Estimates, from a fitted model

Each compound, then its ML-estimated elastic constant C12 [GPa]
MoH3 75
Ti3N4 (titanium(IV) nitride) 140
CeMg6.1Al0.1 22
VGe2 (vanadium digermanide) 50
chromium germanide (CrGe2) 41
hafnium phosphide (Hf3P4) 61
F (Fm-3m) 3.5
NaCd13 intermetallic 31
CrFePd intermetallic 120
GaAgBi6Se11 32
Ag0.95Au0.05 intermetallic 90
strontium cobalt bismuth carbide (Sr21Co8Bi7C12) 25
TbSi2Pt3 130
MnNiSn intermetallic 68
copper gallium chloride (Cu0.25Ga0.75Cl) 17
TiS2O8 41
La4CuSe6O 51
SrZnC2O6 (R-3) 79
ZrTi2 intermetallic 79
strontium manganese fluoride (Sr0.2Mn0.8F2) 65
Y0.8Fe0.3Co6.02W0.88 intermetallic 130
ZrVCu2 intermetallic 110
Co0.27V0.73 intermetallic 120
W0.8Mo0.2N0.98 210